Estimates for ideal, clean interfaces

Task: estimate the ML-predicted r2SCAN+rVV10 result for Au (111) (Fm3̄m) deposited on CaCO₃ (101̄1) (R3̄c) (remark: this method failed a lab check: work of separation).
Answer: ideal work of separation 0.45 J m-2